Output of a DFT surrogate (not simulated directly):

* Ba2MgAg (R3m): ML-r2SCAN+rVV10 average imaginary part of the interband relative permittivity (800–2500 nm) 31.7
* Al$_5$Au$_3$Ba (Cmcm): ML-DFT-r2SCAN average imaginary part of the interband relative permittivity (800–2500 nm) 38.4
* As$_4$GeSe$_2$Te (P2/m): ML-r2SCAN+rVV10 average imaginary part of the interband relative permittivity (800–2500 nm) 32.6
* AgAu$_6$Ge (I4/mmm): ML-DFT-r2SCAN average imaginary part of the interband relative permittivity (800–2500 nm) 46.6
* CsPdAl3 (Pnma): ML-DFT-r2SCAN average imaginary part of the interband relative permittivity (800–2500 nm) 22.2
* Fe$_3$Sn$_4$V$_3$ (P3m1): ML-DFT-r2SCAN average imaginary part of the interband relative permittivity (800–2500 nm) 35.7
* AgMnRh$_2$ (I4/mmm): ML-DFT-r2SCAN average imaginary part of the interband relative permittivity (800–2500 nm) 59.0
* Ag$_4$Gd$_5$ (C2/c): ML-DFT-r2SCAN average imaginary part of the interband relative permittivity (800–2500 nm) 38.0
* LaCa7 (Fm-3m): ML-DFT-r2SCAN average imaginary part of the interband relative permittivity (800–2500 nm) 33.3
* Cu$_4$PdPt$_7$ (P-3m1): ML-DFT-r2SCAN average imaginary part of the interband relative permittivity (800–2500 nm) 51.2
* Ge$_3$La$_2$Rh (Pmm2): ML-DFT-r2SCAN average imaginary part of the interband relative permittivity (800–2500 nm) 31.5
* Sr2Al12SnHg3Ir (I4/mmm): ML-DFT-r2SCAN average imaginary part of the interband relative permittivity (800–2500 nm) 32.5
* IrLaSb (P6$_3$/mmc): ML-r2SCAN+rVV10 average imaginary part of the interband relative permittivity (800–2500 nm) 22.6
* Ge$_2$Te$_3$ (P-31m): ML-r2SCAN+rVV10 average imaginary part of the interband relative permittivity (800–2500 nm) 11.5
* Al$_4$Mg$_3$ (R-3m): ML-DFT-r2SCAN average imaginary part of the interband relative permittivity (800–2500 nm) 71.3
* OsRu$_6$Ta$_5$ (Immm): ML-DFT-r2SCAN average imaginary part of the interband relative permittivity (800–2500 nm) 34.1